Within ML-r2SCAN, Cs2Se5AlAs2 (space group I4/mmm) is found to have a shear modulus G of 6.7 GPa.
Within ML-HSE06 + SOC, the interface of InAs0.125P0.75Sb0.125 with AlAs0.4375Sb0.5625, (110) orientation, at the in-plane lattice constant of InP (remark: this method failed a lab check) is found to have a hole barrier from InAs0.125P0.75Sb0.125 into AlAs0.4375Sb0.5625 of -0.06 eV.
Within ML-r²SCAN+rVV10 with HSE06 band edges, CaHI(001) (P4/nmm) covered by Au(110) (Fm-3m) (remark: this method failed a lab check) is found to have an n-SBH of 1.42 eV.
The (0001) facet of LiSc4Nb4Cu3Cl24 (space group R-3) was studied in ML-r2SCAN, where its energy of oxygen adsorption with the regularized-restored SCAN (r²SCAN) functional equals 1.30 eV.
I41/a BaMoO4(001) on F-43m InP(100) was studied in ML-r²SCAN+rVV10 with HSE06 band edges, where its hole barrier from BaMoO4 into InP equals -3.83 eV.
Within ML-r2SCAN, Mg8SiAg2 (space group C2/m) is found to have an ωp of 5.21 eV.
Within ML-r2SCAN, Ba2Ca3Sn3Ge4 (space group P-62m) is found to have an ωp of 2.67 eV.
Within ML-r2SCAN, Al2N (space group Fd-3m) is found to have an estimated band gap of 0.00 eV.
the Al(100) (Fm-3m)/TiO(001) (C2/m) interface, coincidence cell 4 was studied in ML-r²SCAN+rVV10 (remark: this method failed a lab check), where its work of interfacial separation equals 2.00 J/m^2.
Within ML-r2SCAN, CePtIn (space group P-62m) is found to have a formation energy of -1.05 eV/atom.
the interface of AlAs0.125Sb0.875 with InAs0.375P0.625, (110) orientation, at the in-plane lattice constant of GaSb was studied in ML-HSE06 + SOC (remark: this method failed a lab check), where its electron barrier from AlAs0.125Sb0.875 into InAs0.375P0.625 equals -1.24 eV.
Within ML-r²SCAN+rVV10, the ML TiS3/NiAl(110) interface is found to have an unrelaxed work of adhesion of 1.10 J/m^2.
Within ML-r²SCAN+rVV10 with HSE06 band edges, N on S's site in AuPS4 (space group P-1) (in the growth that favours it most) (remark: further charges may be stable) is found to have a defect formation energy at mid-gap of 2.92 eV.
Within ML-r²SCAN+rVV10, Li3Bi2Te (space group P4/nmm) is found to have an estimated band gap of 0.00 eV.
the interface of In0.6875Al0.125Ga0.1875As0.875Sb0.125 with In0.125Al0.8125Ga0.0625As0.5Sb0.5, (001) orientation, at the in-plane lattice constant of InAs was studied in ML-HSE06 + SOC (remark: this method failed a lab check), where its electron barrier from In0.6875Al0.125Ga0.1875As0.875Sb0.125 into In0.125Al0.8125Ga0.0625As0.5Sb0.5 equals 0.99 eV.
Within ML-RPBE, the (210) facet of ZrCoSi (space group Pnma) is found to have an energy of adsorption of OH (GGA-RPBE) of -1.12 eV.